formula & space group & system & functional & remark & result \\
\hline
ZrCu glass (atomic ratio Zr:Cu = 61:39) & - & - & ML-DFT-r2SCAN & a learned potential made the glass; the modulus is about 15% above a fully relaxed glass's & E-modulus 72 GPa \\
Gd3Si5 on BP(110) & - & - & ML-DFT-r2SCAN & - & interfacial energy σ 0.81 J/m² \\
orthorhombic SnSi$_{2}$N$_{2}$ (010) surface & Cmc2$_{1}$ & - & ML-DFT-r2SCAN & - & ionization potential (IP) 4.83 eV \\
Hf$_{0.7}$Ta$_{0.3}$O$_{2.15}$/SiGe$_{3}$ insulator-semiconductor interface & - & - & ML-r²SCAN with hybrid band edges & a learned potential made the glass; this method failed a lab check & conduction band discontinuity ΔE$_{c}$ (positive if higher in Hf$_{0.7}$Ta$_{0.3}$O$_{2.15}$) 1.91 eV \\
film of hafnium(0001) [P6$_{3}$/mmc] on aluminum antimonide (110) [F-43m] & - & - & ML-r²SCAN+rVV10 with HSE06 band edges & this method failed a lab check & n-type barrier height 0.81 eV \\
cubic Pt$_{3}$Ir & Pm-3n & - & ML-DFT-r2SCAN & - & resistivity ρ at 300 K 20.5 μΩ-cm \\
amorphous Si46B19Sr18Al17 oxide & - & - & ML-DFT-r2SCAN & a learned potential made the glass & static relative permittivity 6.13 \\
amorphous Zr69B13C12Nb6 & - & - & ML-DFT-r2SCAN & a learned potential made the glass & ΔE$_{form}$ -0.18 eV per atom \\
monoclinic LiSrAlN$_{2}$ & P2$_{1}$/c & Li–Al exchange defect, charge: 0 & ML-DFT-r2SCAN & - & swap energy ΔE$_{swap}$ for two nearby atoms 1.54 eV \\
Si$_{23.1}$Y$_{5.6}$Ti$_{4.2}$Mg$_{2.1}$O$_{65}$ glass & - & - & ML-DFT-HSE06 & a learned potential made the glass & estimated band gap (tail states included) 4.72 eV \\
KGaGeSe4 & P21 & - & ML-r²SCAN and r²SCAN+rVV10 & - & low-frequency dielectric constant 8.5 \\
Na5AgAl2F12 & R3 & - & ML-DFT-r2SCAN & - & effective mass of a hole (m*$_{h}$) 39 m_e \\
monoclinic Na$_{2}$Sn$_{2}$Se$_{3}$ & P2$_{1}$/c & Se$_\text{Na}$ & ML-r²SCAN with HSE06 band edges & further charges may be stable & (1+/0) thermodynamic transition level above the valence band edge 0.49 eV \\
cubic SrRhGe$_{3}$ (111) surface & Pm-3n & - & ML-DFT-PBEsol & - & specific surface energy 0.95 J/m² \\
tetragonal Zr$_{2}$TiSb$_{3}$As$_{3}$O$_{18}$ & P4$_{2}$nm & - & ML-DFT-r2SCAN & - & ε$_{∞}$ 4.57 \\
Ti$_{13.1}$Hf$_{10.2}$Ta$_{5.1}$Nb$_{3.5}$O$_{68.1}$ glass & - & - & ML-DFT-r2SCAN & a learned potential made the glass & static relative permittivity 22.8 \\